Values estimated by a neural network for real and hypothetical materials (not calculations):

We ran ML-r2SCAN with HSE06 band edges on zirconium substituting for lanthanum (Zr_La) in Ba2LaO6Sb in R-3, No. 148 (remark: further charges may be stable) and found that its transition level ε(0/-) measured from the VBM is 4.70 eV.

When β-Al0.75In0.5Ga0.75O3/β-Al1.25Ga0.75O3 on β-In0.25Ga1.75O3(001) is calculated with an ML model of a dielectric-dependent hybrid + SOC (remark: this method failed a lab check), the conduction band lineup (β-Al1.25Ga0.75O3 measured from β-Al0.75In0.5Ga0.75O3) is 0.88 eV.

We ran ML-r2SCAN+D3 on amorphous GaSbS (atomic ratio Ga:Sb:S = 33:4:63) (remark: a learned potential made the glass) and found that its formation energy per atom (ΔE_f) is -0.58 eV per atom.

When PtSn2 on GaN(0001) is calculated with ML-r²SCAN, the areal energy density of the interface is 1.51 J m-2.

We ran ML-HSE on amorphous La–Al–Si–Mg–O (13.2 at.% La, 11.3 at.% Al, 10.1 at.% Si, 4.3 at.% Mg and 61.2 at.% O) (remark: a learned potential made the glass) and found that its estimated band gap (tail states included) is 5.47 eV.

We ran an ML model of a learned potential on amorphous Al–Si–Ta–O (25.7 at.% Al, 9.7 at.% Si, 1.9 at.% Ta and 62.7 at.% O) and found that its specific mass is 3.04 g/cm^3.

We ran ML-r²SCAN on Al3C5Cr3In3V7 in P-6m2, No. 187 and found that its α_V/3 at 300 K is 9.0 ×10⁻⁶ K⁻¹.

We ran ML-r²SCAN on ordered Hf0.125Zr0.875AlRhO5 in Cmcm, No. 63 and found that its effective mass of electrons is 2.07 mₑ.

When amorphous W71Ir22Pt7 is calculated with ML-r²SCAN (remark: a learned potential made the glass; the modulus is about 15% above a fully relaxed glass's), the Young's modulus E is 222 GPa.

We ran an ML model of a dielectric-dependent hybrid + SOC on the β-(In0.25Ga0.75)2O3/β-Al0.5In0.25Ga1.25O3 interface, (010) orientation, at the in-plane lattice constant of β-In0.25Ga1.75O3 (remark: this method failed a lab check) and found that its valence band lineup (β-In0.5Ga1.5O3 measured from β-Al0.5In0.25Ga1.25O3) is -0.07 eV.

We ran ML-r2SCAN+rVV10 on single-layer GeS on a Sb(01-12) electrode and found that its unrelaxed separation energy per unit area is 0.40 J m-2.

When CuV2O6 in Immm is calculated with ML-r²SCAN, the G is 33.7 GPa.